Machine-learning estimates, not calculations

[ML-predicted DFT-HSE06] ordered Hf0.5Zr0.5O2 (space group Pc, #7), O-site N paired with Hf-site Sb (NO–SbHf), ordered alloy phase (remark: shallow levels aren't counted): (+6/+4) CTL above the VBM = 0.91 eV
[ML-DFT-HSE06] alpha-quartz SiO2 (space group P3221), S on O's site next to Zn on Si's site (remark: shallow levels aren't counted): (+2/+1) CTL above the VBM = 1.7 eV
[surrogate DFT-HSE06] α-Al2O3 (space group R-3c), Ca on Al's site next to interstitial O (remark: shallow levels aren't counted): (+2/+1) CTL above the VBM = 0.36 eV
[surrogate DFT-HSE06] monoclinic HfO2 (space group P21/c), Lu on Hf's site next to Se on O's site (remark: shallow levels aren't counted): (+1/-1) CTL above the VBM = 2.15 eV
[ML-predicted DFT-HSE06] hexagonal gallium(III) nitride, C in an interstitial position paired with H in an interstitial position (C(i)–H(i)) (remark: shallow levels aren't counted): (+3/+1) CTL above the VBM = 0.49 eV
[ML-predicted DFT-HSE06] InGaZnO4 (IGZO) (space group P2/m, #10), In-site As paired with Zn-site Re (AsIn–ReZn), ordered alloy phase (remark: shallow levels aren't counted): (+6/+5) CTL above the VBM = 0.69 eV
[ML-DFT-HSE06] silicon-I, substitutional N paired with K in an interstitial position (N(Si)–K(i)) (remark: shallow levels aren't counted): (+1/0) CTL above the VBM = 0.14 eV
[ML-predicted DFT-HSE06] 2H-aluminum nitride, Al-site Nb paired with Al-site Zr (NbAl–ZrAl) (remark: shallow levels aren't counted): (+2/+1) CTL above the VBM = 3.06 eV
[ML-predicted DFT-HSE06] CaF2 (space group Fm-3m), F on Ca's site next to Mg on Ca's site (remark: shallow levels aren't counted): (0/-1) CTL above the VBM = 4.32 eV
[surrogate DFT-HSE06] monoclinic ZrO2 (space group P21/c), interstitial H next to interstitial vanadium (V, which isn't a vacancy) (remark: shallow levels aren't counted): (+3/+2) CTL above the VBM = 2.92 eV
[ML-predicted DFT-HSE06] beta-gallia (space group C2/m, #12), Ga-site Ti paired with Ga-site Y (TiGa–YGa) (remark: shallow levels aren't counted): (+1/0) CTL above the VBM = 3.62 eV